Task: estimate the ML-r²SCANh result for BaP2O6 [P6_3/mcm].
Answer: estimated electronic band gap 6.69 eV

Task: estimate the ML-r²SCAN+U result for Fr3GdH6 [Fm-3m].
Answer: estimated electronic band gap 2.60 eV